Machine-learning estimates, not calculations

ML-predicted HSE run on cubic In2O3, Fe-for-In substitution neighboring the O vacancy (FeIn–VO) finished: association energy (> 0 is attractive) for neutral defects = 1.43 eV
ML-HSE run on w-AlN, As-for-N substitution neighboring a Mg-for-Al substitution (AsN–MgAl) finished: association energy (> 0 is attractive) for neutral defects = 1.48 eV